Machine-learning estimates, not calculations

Calculations on a cubic BeS (111)A/trigonal CaMg2N2 (0001) stack with surrogate r²SCAN+rVV10 yield a work of separation of 2.03 J m-2.